Compound & Functional & Remark & Static dielectric constant \\
\hline
amorphous Nb19Te56S25 & ML-r2SCAN meta-GGA & a learned potential made the glass & 24.7 \\
amorphous Ti39Y32Hf29 oxide & ML-r2SCAN meta-GGA & a learned potential made the glass & 22.4 \\
amorphous Al49La27Hf20Ti4 oxide & ML-r2SCAN meta-GGA & a learned potential made the glass & 15.8 \\
amorphous TeO2-doped SiO2 (14 mol% TeO2) & ML-r2SCAN meta-GGA & a learned potential made the glass & 4.80 \\
amorphous TiO2-TeO2-SiO2-Ta2O5 (molar ratio 48.2:32.5:14.7:4.7) & ML-r2SCAN meta-GGA & a learned potential made the glass & 19.0 \\
amorphous Sn63Zr29In4Ga4 oxide & ML-r2SCAN meta-GGA & a learned potential made the glass & 16.3 \\
amorphous Sb45Se55 & ML-r2SCAN meta-GGA & a learned potential made the glass & 28.3 \\
amorphous Ba66Al34 oxynitride with 11% N & ML-r2SCAN meta-GGA & a learned potential made the glass & 15.8 \\
amorphous Ge0.52Al0.48O1.35N0.28 & ML-r2SCAN meta-GGA & a learned potential made the glass & 9.1 \\
amorphous Sb33S33As27Se7 & ML-r2SCAN meta-GGA & a learned potential made the glass & 20.8 \\
amorphous Se47Ge37Sb16 & ML-r2SCAN meta-GGA & a learned potential made the glass & 22.4 \\
amorphous La2O3-doped TiO2 (7 mol% La2O3) & ML-r2SCAN meta-GGA & a learned potential made the glass & 31.4 \\
amorphous Ga46Ta30Ge24 oxide & ML-r2SCAN meta-GGA & a learned potential made the glass & 11.3 \\
amorphous BaO-WO3-SrO (molar ratio 36:33:31) & ML-r2SCAN meta-GGA & a learned potential made the glass & 11.6 \\
amorphous ZrO2-TiO2-Y2O3 (molar ratio 69.9:22.6:7.5) & ML-r2SCAN meta-GGA & a learned potential made the glass & 24.0 \\
amorphous SiO2-GeO2-B2O3-P2O5 (molar ratio 68.2:20.1:6.1:5.6) & ML-r2SCAN meta-GGA & a learned potential made the glass & 4.19 \\